A fitted model's guesses for known or invented materials (not simulated directly):

Formula  Symmetry  Case  Theory  Remark  Result
amorphous SiO₂/HfO₂ gate stack with 75% Ca–25% B oxide dipole layer  -  -  ML-r²SCAN  a learned potential made the glass; this method failed a lab check; the HfO2 is largely crystalline  threshold-voltage change (ΔVTH) -0.72 V
La₆Pr₃Hf₃Zn₈Au₄  P4/mmm  -  ML-r²SCAN  -  G-modulus 27 GPa
CaZnSnS₄  Imma  -  ML-r2SCAN+U  -  me* 0.22 m_0
ZnPtF₆(011̄2) deposited on trigonal SiO₂(101̄0), fit 2  -  -  ML-r2SCAN+rVV10 with HSE06 band edges  -  valence band offset (ZnPtF₆ relative to SiO₂) 0.6 eV
amorphous (SiO₂)₀.₉₇(MgO)₀.₀₃  -  -  ML-r²SCAN  a learned potential made the glass  predicted gap with tail states 5.1 eV
Sn₄GeSe₅S₅  R3̄m  -  ML-r²SCAN  -  G-modulus 18 GPa
amorphous (Y₂O₃)₀.₄₂(SiO₂)₀.₄₇₃(Al₂O₃)₀.₁₀₇  -  -  ML-r²SCAN  a learned potential made the glass  static dielectric constant 12
MgFe₂Cu₂PdRh₁₂  Pmm2  -  ML-r²SCAN  -  G-modulus 96 GPa
Mn₄GaSiAuC₂  P4/mmm  -  ML-r²SCAN  -  predicted energy gap 0.0 eV
HfTe₂/monolayer WSe₂ contact  -  -  ML-r2SCAN+rVV10 with HSE06 band edges  this method failed a lab check  electron injection barrier 1.3 eV
CaMnHf₂Se₆  P3̄1m  temperature: 300  ML-r²SCAN  -  isotropic average of the lattice thermal conductivity tensor at room temperature without isotopic disorder (phonon Boltzmann equation, r2SCAN meta-GGA) 1.9 W/(m·K)
amorphous Zn43B37Mn14Mo6  -  -  ML-r²SCAN  a learned potential made the glass  volumetric mass density 6.5 g/cc